Machine-learning estimates, not calculations

When Ta$_2$Se$_3$ (10$\bar{1}$) [P2$_1$/m] deposited on Nb$_2$Se$_3$ (10$\bar{1}$) [P2$_1$/m] is calculated with ML-estimated r2SCAN+rVV10, the work of separation is 0.7 J/m².
We ran ML-estimated r2SCAN+rVV10 on P4/mmm FePd(101) on P63/mmc Ho(10-11) and found that its work of separation is 3.3 J/m².
When indium (001) [I4/mmm] deposited on tellurium dioxide (101) [P4$_1$2$_1$2] is calculated with ML-estimated r2SCAN+rVV10 (remark: this method failed a lab check: work of separation), the work of separation is 0.7 J/m².
When F-43m LuNiSb(110) on I-42d CuPN2(101) is calculated with ML-estimated r2SCAN+rVV10, the work of separation is 2.6 J/m².
We ran ML-estimated r2SCAN+rVV10 on gold (100) [Fm$\bar{3}$m] deposited on KHoS$_2$ (0001) [R$\bar{3}$m] (remark: this method failed a lab check: work of separation) and found that its work of separation is 0.4 J/m².
When Fm-3m NbN(100) on Fd-3m ZnRh2O4(100) is calculated with ML-estimated r2SCAN+rVV10 (remark: this method failed a lab check: work of separation), the work of separation is 3.1 J/m².
We ran ML-estimated r2SCAN+rVV10 on Ni$_3$Ge (110) [Pm$\bar{3}$m] deposited on indium (001) [I4/mmm] and found that its work of separation is 3.1 J/m².
We ran ML-estimated r2SCAN+rVV10 on Pt$_3$Ge (101) [I4/mcm] deposited on niobium tetratelluride (100) [P4/mcc] and found that its work of separation is 1.3 J/m².
When arsenic (0001) [R$\bar{3}$m] deposited on BaPdS$_2$ (010) [Cmcm] is calculated with ML-estimated r2SCAN+rVV10 (remark: this method failed a lab check: work of separation), the work of separation is 0.4 J/m².
We ran ML-estimated r2SCAN+rVV10 on Ti$_3$InN (111) [Pm$\bar{3}$m] deposited on niobium nitride (10$\bar{1}$1) [P$\bar{6}$m2] and found that its work of separation is 3.7 J/m².
We ran ML-estimated r2SCAN+rVV10 on ditungsten carbide (101) [Pbcn] deposited on Hf$_3$Si$_2$ (100) [P4/mbm] and found that its work of separation is 4.8 J/m².
We ran ML-estimated r2SCAN+rVV10 on Fm-3m HoS(100) on R-3m KSmS2(10-14) (remark: this method failed a lab check: work of separation) and found that its work of separation is 0.8 J/m².
When AgMg(110) on NaCl(110) (rock salt structure) is calculated with ML-estimated r2SCAN+rVV10 (remark: this method failed a lab check: a work of adhesion's change between two substrates), the work of separation is 0.5 J/m².
We ran ML-estimated r2SCAN+rVV10 on I4mm BaSrTi2O6(110) [perovskite (100)] on P-43m Cu3TaS4(100) and found that its work of separation is 1.1 J/m².
When the lithium phosphate (110)/cerium (001) interface is calculated with ML-estimated r2SCAN+rVV10 (remark: this method failed a lab check: a work of adhesion's change between two substrates), the work of separation is 0.7 J/m².
We ran ML-estimated r2SCAN+rVV10 on iridium oxide (100) [P4$_2$/mnm] deposited on Ca$_3$SnO (110) [Pm$\bar{3}$m] (remark: this method failed a lab check: work of separation) and found that its work of separation is 2.5 J/m².
We ran ML-estimated r2SCAN+rVV10 on yttrium sesquicarbide (100) [I$\bar{4}$3d] deposited on zinc gallium selenide (001) [I$\bar{4}$] (remark: this method failed a lab check: work of separation) and found that its work of separation is 2.6 J/m².
We ran ML-estimated r2SCAN+rVV10 on P63/mmc Tm(0001) on Pm-3m TbZn(110) and found that its work of separation is 2.4 J/m².
We ran ML-estimated r2SCAN+rVV10 on I4/mmm In(101) on Pnma TaVO5(010) (remark: this method failed a lab check: work of separation) and found that its work of separation is 0.6 J/m².
When Nb$_2$Se$_3$ (10$\bar{1}$) [P2$_1$/m] deposited on Co$_2$MnGe (110) [Fm$\bar{3}$m] is calculated with ML-estimated r2SCAN+rVV10, the work of separation is 1.4 J/m².
When Ti$_3$AlN (100) [Pm$\bar{3}$m] deposited on zinc sulfide (110) [F$\bar{4}$3m] is calculated with ML-estimated r2SCAN+rVV10 (remark: this method failed a lab check: work of separation), the work of separation is 1.4 J/m².
We ran ML-estimated r2SCAN+rVV10 on Pt$_3$Ge (211) [I4/mcm] deposited on strontium orthovanadate (0001) [R$\bar{3}$m] (remark: this method failed a lab check: work of separation) and found that its work of separation is 1 J/m².
When zirconium carbide (100) [Fm$\bar{3}$m] deposited on Ru$_2$Si (001) [Pnma] is calculated with ML-estimated r2SCAN+rVV10, the work of separation is 3.1 J/m².
We ran ML-estimated r2SCAN+rVV10 on PaAs (100) [Fm$\bar{3}$m] deposited on beryllium oxide (11$\bar{2}$0) [P6$_3$mc] (remark: this method failed a lab check: work of separation) and found that its work of separation is 0.6 J/m².